Learned estimates of DFT results for possibly hypothetical materials (not calculations)

[ML-r²SCAN+rVV10 with HSE06 band edges] zinc chloride (110) (Pna21)/potassium hexachloroplatinate (100) (Fm-3m) junction: band offset VBM(film) − VBM(substrate) = -1.12 eV
[ML-r²SCAN+rVV10 with HSE06 band edges] calcium fluoride (111) (Fm-3m)/zinc gallate (111) (Fd-3m) junction: band offset VBM(film) − VBM(substrate) = -3.21 eV
[ML-r²SCAN+rVV10 with HSE06 band edges] titanium dioxide (110) (P42/mnm)/XeIF7(112) (I4/m) junction: band offset VBM(film) − VBM(substrate) = 1.54 eV
[ML-r²SCAN+rVV10 with HSE06 band edges] titanium dioxide (112) (I41/amd)/Y3TaO7(010) (C2221) junction: band offset VBM(film) − VBM(substrate) = -1.27 eV
[ML-r²SCAN+rVV10 with HSE06 band edges] tantalum pentoxide (100) (C2/c)/strontium oxide (100) (Fm-3m) junction: band offset VBM(film) − VBM(substrate) = -1.02 eV
[ML-r²SCAN+rVV10 with HSE06 band edges] I4/mmm Cs2HgO2(001) on Pm-3m SrTiO3(110): band offset VBM(film) − VBM(substrate) = 2.46 eV
[ML-r²SCAN+rVV10 with HSE06 band edges] zinc aluminate (111) (Fd-3m)/silicon disulfide (010) (Ibam) junction, coincidence cell 3: band offset VBM(film) − VBM(substrate) = 1.37 eV
[ML-r²SCAN+rVV10 with HSE06 band edges] yttrium scandate (100) (Pnma)/lead chlorofluoride (001) (P4/nmm) junction, coincidence cell 2: band offset VBM(film) − VBM(substrate) = 0.02 eV
[ML-r²SCAN+rVV10 with HSE06 band edges] magnesium bromide (0001) (P-3m1)/magnesium aluminate (100) (Fd-3m) junction: band offset VBM(film) − VBM(substrate) = 0.81 eV
[ML-r²SCAN+rVV10 with HSE06 band edges] silver indium oxide (01-12) (R-3m)/KNdTe2(0001) (R-3m) junction (remark: 4f levels left out): band offset VBM(film) − VBM(substrate) = -1.99 eV
[ML-r²SCAN+rVV10 with HSE06 band edges] carbon(111) (Fd-3m)/magnesium germanium arsenide (100) (I-42d) junction: band offset VBM(film) − VBM(substrate) = -0.75 eV
[ML-r²SCAN+rVV10 with HSE06 band edges] Ag3AsSe3(11-20) (R3c)/cesium lead chloride (100) (Pm-3m) junction: band offset VBM(film) − VBM(substrate) = 0.27 eV
[ML-r²SCAN+rVV10 with HSE06 band edges] P63mc CdSe(11-20) on Fm-3m CaTe(100): band offset VBM(film) − VBM(substrate) = -0.62 eV
[ML-r²SCAN+rVV10 with HSE06 band edges] Pnma Ca2Sn(001) on Fd-3m Si(111): band offset VBM(film) − VBM(substrate) = 0.71 eV
[ML-r²SCAN+rVV10 with HSE06 band edges] Pm-3m BaZrO3(100) on Imm2 SrSi6N8(100): band offset VBM(film) − VBM(substrate) = -1.17 eV
[ML-r²SCAN+rVV10 with HSE06 band edges] carbon(110) (Fd-3m)/lanthanum aluminate (110) (Pm-3m) junction, coincidence cell 2: band offset VBM(film) − VBM(substrate) = 2.09 eV
[ML-r²SCAN+rVV10 with HSE06 band edges] InGaO3(11-20) (P63/mmc)/gallium phosphide (100) (F-43m) junction: band offset VBM(film) − VBM(substrate) = -2.38 eV
[ML-r²SCAN+rVV10 with HSE06 band edges] xenon difluoride (101) (I4/mmm)/calcium telluride (100) (Fm-3m) junction: band offset VBM(film) − VBM(substrate) = -2.59 eV
[ML-r²SCAN+rVV10 with HSE06 band edges] silica(001) (I-42d)/GeAsSe(001) (Pnna) junction: band offset VBM(film) − VBM(substrate) = -2.93 eV
[ML-r²SCAN+rVV10 with HSE06 band edges] tin dioxide (110) (P42/mnm)/thulium nitride (100) (Fm-3m) junction (remark: 4f levels left out): band offset VBM(film) − VBM(substrate) = -3.06 eV
[ML-r²SCAN+rVV10 with HSE06 band edges] lithium chloride (100) (Fm-3m)/lanthanum zirconate (110) (Fd-3m) junction: band offset VBM(film) − VBM(substrate) = -0.53 eV
[ML-r²SCAN+rVV10 with HSE06 band edges] hexaindium heptasulfide (001) (P21/m)/molybdenum disulfide (0001) (P63/mmc) junction: band offset VBM(film) − VBM(substrate) = 0.34 eV
[ML-r²SCAN+rVV10 with HSE06 band edges] calcium hydride (011) (Pnma)/indium antimonide (110) (F-43m) junction: band offset VBM(film) − VBM(substrate) = -2.12 eV
[ML-r²SCAN+rVV10 with HSE06 band edges] lead bromide (001) (Pnma)/molybdenum diselenide (0001) (P63/mmc) junction: band offset VBM(film) − VBM(substrate) = -1.39 eV
[ML-r²SCAN+rVV10 with HSE06 band edges] tungsten trioxide (001) (P4/nmm)/gallium arsenide (110) (F-43m) junction: band offset VBM(film) − VBM(substrate) = -2.41 eV
[ML-r²SCAN+rVV10 with HSE06 band edges] silicon(100) (Fd-3m)/barium metaniobate (010) (C2221) junction: band offset VBM(film) − VBM(substrate) = 3.63 eV
[ML-r²SCAN+rVV10 with HSE06 band edges] zirconia(111) (Fm-3m)/calcium metaantimonate (10-12) (P-31m) junction: band offset VBM(film) − VBM(substrate) = 0.75 eV
[ML-r²SCAN+rVV10 with HSE06 band edges] SrAgP(10-12) (P63/mmc)/InGa3N4(010) (Cm) [wurtzite (11-20)] junction: band offset VBM(film) − VBM(substrate) = 1.84 eV
[ML-r²SCAN+rVV10 with HSE06 band edges] antimony trisulfide (100) (Pnma)/yttrium scandate (001) (Pnma) junction: band offset VBM(film) − VBM(substrate) = 1.40 eV
[ML-r²SCAN+rVV10 with HSE06 band edges] carbon(110) (Fd-3m)/NaErS2(10-14) (R-3m) junction (remark: 4f levels left out): band offset VBM(film) − VBM(substrate) = 0.20 eV
[ML-r²SCAN+rVV10 with HSE06 band edges] rubidium telluride (110) (Fm-3m)/Cd2GeAs4(100) (Pnma) junction: band offset VBM(film) − VBM(substrate) = -1.07 eV
[ML-r²SCAN+rVV10 with HSE06 band edges] Sr2GeSe4(100) (Ama2)/gallium arsenide (110) (F-43m) junction, coincidence cell 4: band offset VBM(film) − VBM(substrate) = -1.29 eV